Estimated by a model fitted to DFT

estimated r2SCAN+rVV10 run on hexagonal Ti(0001) on a cubic Co2FeSi(100) substrate finished: work of separation = 4.83 J m-2
estimated r2SCAN+rVV10 run on orthorhombic V3B4(112) on a tetragonal Ta2Ni(110) substrate finished: work of separation = 5.24 J m-2
estimated r2SCAN+rVV10 run on orthorhombic ZrSi2(001) on a trigonal HfTe2(0001) substrate finished: work of separation = 0.59 J m-2
estimated r2SCAN+rVV10 run on hexagonal Ti3SiC2(0001) on a hexagonal SrPd5(0001) substrate finished: work of separation = 5.7 J m-2
estimated r2SCAN+rVV10 run on I-4 Ni3P(110) on Fm-3m Al(110) finished: work of separation = 2.6 J m-2
estimated r2SCAN+rVV10 run on hexagonal MnAs(10-11) on an orthorhombic AlInN2(110) [wurtzite (10-10)] substrate (remark: this method failed a lab check: work of separation) finished: work of separation = 1.61 J m-2
estimated r2SCAN+rVV10 run on CuAu(101) on W2B(101) (CuAl2 structure) (remark: this method has passed no lab check, and failed one on pairs that react) finished: work of separation = 3.55 J m-2
estimated r2SCAN+rVV10 run on P4/mmm NbIr(101) on P42/mnm SnO2(101) (remark: this method failed a lab check: work of separation) finished: work of separation = 3.41 J m-2
estimated r2SCAN+rVV10 run on hexagonal HfB2(11-20) on a trigonal SrMg2As2(10-11) substrate (remark: this method failed a lab check: work of separation) finished: work of separation = 1.51 J m-2
estimated r2SCAN+rVV10 run on monoclinic LaTaO4(100) on an orthorhombic TlF(100) substrate finished: work of separation = 0.41 J m-2
estimated r2SCAN+rVV10 run on cubic Co2MnGe(100) on a tetragonal Ni3P(100) substrate finished: work of separation = 4.15 J m-2
estimated r2SCAN+rVV10 run on orthorhombic Ca3VN3(010) on a hexagonal BaAl2O4(10-10) substrate finished: work of separation = 2.68 J m-2
estimated r2SCAN+rVV10 run on cubic Pd(110) on a rhombohedral BiI3(01-12) substrate (remark: this method failed a lab check: work of separation) finished: work of separation = 1.86 J m-2
estimated r2SCAN+rVV10 run on CuZn(110) in contact with KMgF3(110) (remark: this method failed a lab check: a work of adhesion's change between two substrates) finished: work of separation = 0.43 J m-2
estimated r2SCAN+rVV10 run on cubic MgAl2O4(100) on a tetragonal Ga2AsP(001) [zincblende (100)] substrate finished: work of separation = 2.04 J m-2
estimated r2SCAN+rVV10 run on Na(110) in contact with Ta-terminated Ta2N(0001) (remark: this method has passed no lab check, and failed one on pairs that react) finished: work of separation = 1.61 J m-2